# Output of a DFT surrogate (not calculations)

| compound | symmetry | case | theory | remark | result |
|---|---|---|---|---|---|
| tantalum tungsten carbide (TaWC) | P4/nmm, no. 129 | neutral V_Ta, under tantalum-rich conditions | ML-r²SCAN | - | E_f 3.67 eV |
| MoCs2Cl5F | I4mm, no. 107 | - | ML-r2SCAN+U+rVV10 | - | m_e* 13.0 m_0 |
| Hg7MnS4Br4Cl4 | C2/m, no. 12 | - | ML-r2SCAN+rVV10 | - | m_e* 0.37 m_0 |
| strontium calcium zinc sulfide (SrCaZn2S4) | P-3m1, no. 164 | - | ML-r²SCAN | - | modulus of rigidity (G) 31.1 GPa |
| ScBiSbO6 | P-31c, no. 163 | - | ML-r2SCAN, quasi-harmonic to first order | - | α_V/3 at 300 K (r2SCAN) 7.9 10⁻⁶/K |
| Bi2Cu2O2S3 | P2221, no. 17 | (101)-oriented surface, from the bulk band edges | ML-HSE | - | ionization potential (IP) 5.59 eV |
| Co6NiAs | Fm-3m | (100) surface | ML-RPBE | - | H adsorption energy (RPBE) -0.44 eV |
| Na2SiTe3 | Cmc21, no. 36 | - | ML-HSE | - | estimated bandgap energy 2.12 eV |
| Ca2AlAsH4 | P1 | - | ML-r²SCAN | - | ΔH_f -0.67 eV atom⁻¹ |
| LuS2Ge2 | I4/mmm | (103) surface | ML-RPBE | - | H adsorption energy (RPBE) 0.21 eV |
| ErAu on InP(110) | - | - | ML-r²SCAN | - | interface energy per unit area -0.50 J/m2 |
| Se13H14N2O | P-1, no. 2 | - | ML-r2SCAN+rVV10 | - | m_h* 4.0 m_0 |
| LiAg3In4Te8 | P-4 | - | ML-HSE | - | estimated bandgap energy 1.36 eV |
| magnesium hafnium ytterbium oxide (MgHfYbO4) | C2, no. 5 | - | ML-r2SCAN+U | - | K_0 146 GPa |
| Al4SiO8 | P-1, no. 2 | - | ML-r²SCAN | - | modulus of rigidity (G) 116 GPa |
| cesium manganese tin oxide (Cs2MnSn3O8) | R3m, no. 160 | - | ML-r2SCAN+U | - | estimated bandgap energy 1.21 eV |
| cobalt palladium germanide (Co2PdGe) | Fm-3m, no. 225 | - | ML-r²SCAN | without LO-TO splitting | maximum zone-center phonon frequency (no LO-TO splitting) 228 cm-1 |
| amorphous As-Ge-Te-S (23 at.% Ge, 20 at.% Te and 11 at.% S, balance As) | - | - | an ML model of a learned potential | - | density 4.68 g/cc |
| CaSiO3 | P-1, no. 2 | Zr_Ca | ML-r2SCAN with HSE06 band edges | further charges may be stable | transition level ε(-/0) measured from the VBM 6.29 eV |
| Zn3SeS2 | Cc, no. 9 | (010)-oriented surface | ML-r²SCAN | - | ΔE_ads(H2O) at the r²SCAN level -0.82 eV |
| Mg-Zn-Ga compound MgZn3Ga | P21/m, no. 11 | - | ML-r²SCAN | - | ΔH_f -0.03 eV atom⁻¹ |
| Cu2MoO5 | C2/m | (10-1) surface, from the bulk band edges | ML-HSE | - | ionization potential (IP) 7.90 eV |
| K2CO3 | P21/m, no. 11 | (11-1)-oriented surface, from the bulk band edges | ML-r²SCAN | - | ionization potential (IP) 4.22 eV |
| Ba-Ir-Fe compound Ba2IrFe | R3m, no. 160 | - | ML-r2SCAN+rVV10 | - | plasma energy ħω_p 1.98 eV |
| MoSO | Cmcm | (001) surface | ML-r²SCAN | - | surface energy σ 0.25 J/m2 |
| strontium tantalum nitride (SrTa4N6) | Cmcm, no. 63 | - | ML-r²SCAN | - | plasma energy ħω_p 2.80 eV |
| Cd2LiBS4 | I-4, no. 82 | - | ML-r2SCAN+rVV10 | - | modulus of rigidity (G) 24.1 GPa |
| amorphous Fe78B14Co8 | - | - | ML-r²SCAN | a learned potential made the glass | energy of formation from the elements 0.06 eV atom⁻¹ |
| barium indium molybdenum oxide (Ba3In2MoO9) | P-3m1, no. 164 | - | ML-HSE | - | estimated bandgap energy 3.10 eV |
| Si | Fd-3m | interstitial Mn | ML-HSE | further charges may be stable | transition level ε(0/+) measured from the VBM 0.77 eV |
| HfAl4GeIr6 | Cm, no. 8 | - | ML-r²SCAN | - | modulus of rigidity (G) 103 GPa |
| yttrium rubidium fluoride (YRb2F6) | C2/m, no. 12 | (20-1)-oriented surface | ML-r²SCAN | - | surface energy σ 0.27 J/m2 |